According to an ML model of the study of adsorption in HSE06+D4 (starting from r²SCAN's structures), the (110) Ga3YO6 surface (space group P-1) has an adsorption energy ΔE_H calculated with HSE06+D4 of 1.03 eV.

According to ML-PBEsol+U, monazite LaPO4 has a static dielectric constant ε0 of 13.0.

At the ML-r2SCAN level, PdNiF6 (space group R-3) shows a static dielectric constant ε0 of 5.58.

According to ML-r²SCAN+rVV10 with HSE06 band edges, P63/mmc Re(10-10) on R-3m RbErO2(0001) (remark: this method failed a lab check; 4f levels left out) has a barrier height ΦBn of 4.40 eV.

According to ML-RPBE, the (100) double perovskite MoNiSr2O6 surface (space group I4/m) has an Ead of H using RPBE of -0.41 eV.

At the ML-r²SCAN+rVV10 with HSE06 band edges level, BaTiO3 (100) (P4mm)/RbTmS2 (0001) (R-3m) (remark: 4f levels left out) shows a valence band discontinuity ΔEv (positive if higher in the film) of -2.87 eV.

According to ML-r2SCAN, the interface between Ca5Ge3 and GaAs (001) has an interfacial energy σ of -0.62 J/m^2.

At the ML-HSE06 + spin-orbit coupling level, an Al0.5Ga0.5As0.8125Sb0.1875/In0.5Ga0.5As0.375P0.625 heterostructure, coherently strained to (001)-oriented In0.0625Ga0.9375As (remark: this method failed a lab check) shows a conduction band discontinuity ΔEc (positive if higher in the second layer) of -0.42 eV.